Estimated by a model fitted to DFT

P3112 V6C5(0001) on Pnma Ru4Si3(010) / ML-r²SCAN+rVV10 / W_sep: 4.8 J/m^2